Rough figures, taken from calculations and perturbed at random.

The ΔEc (Al0.1875Ga0.8125As0.875P0.125 relative to GaAs0.4375P0.5625) for GaAs1−xPx (x = 0.5625)/Al0.1875Ga0.8125As0.875P0.125, pseudomorphic on AlP0.875Sb0.125(110), according to approximate HSE06 + SOC, is -0.04 eV.
For a system consisting of B for Si in plane 3 (site 2, with 4 Si as neighbours) at a contact of amorphous Ti0.50Si0.50 on Si, sample 26, the approximate HSE06 (VASP, unrelaxed, k points: 2) segregation energy relative to the bulk is about -1.63 eV.
Approximate HSE06 (VASP, unrelaxed) | the B-for-Ge substitution at plane 3, site 3 (2 Ge + 2 Si coordination) in a-Ti0.50(Si,Ge)0.50-on-Si0.5Ge0.5 contact sample 1 | electron barrier height shift | about 0.83 eV
Estimated minimum computed energy of the pair at 4.3 Å relative to the pair at its shortest separation (total charge +3) for the Si–vacancy complex (Si_In–v_O) in bixbyite diindium trioxide (approximate r2SCAN): about 1.2 eV.
For Cmc2_1 SrBi2Ta2O9(100) on top of Pm-3m LaAlO3(110), approximate r2SCAN+rVV10 with HSE06 band edges gives the ΔEc (SrBi2Ta2O9 relative to LaAlO3) as -0.40 eV.
As for Zn migration by the interstitial mechanism in InGaAs2 (P-4m2, ordered zinc-blende, charge +2), the migration barrier in the (0 0 1) plane with approximate r2SCAN comes out at 0.26 eV.
Estimated minimum computed energy of the pair at 4.46 Å relative to the pair at its shortest separation (total charge 0) for F on O's site next to Sc on Hf's site in HfO2 (Pca21) (approximate r2SCAN): about 0.3 eV.
The predicted 3D migration barrier for interstitial H diffusion in GaSb (gallium(III) antimonide) (F-43m, zinc-blende, charge state -1), using approximate r2SCAN, is 1.1 eV.
Question: For the Ta–vacancy complex (Ta_Hf–v_Hf) in ordered Hf0.5Zr0.5O2 (Pc, ordered arrangement of the alloy atoms), what is the transition level (-1/-3) below Ec in approximate HSE06? Answer: about 3.64 eV.
Using approximate r2SCAN, we find that the complex binding energy (C_Ga[+1] + Mn_Ga[+1] -> (C_Ga-Mn_Ga)[+2], positive if bound) for C on Ga's site next to Mn on Ga's site in wurtzite GaN (P63mc) is -0.1 eV.
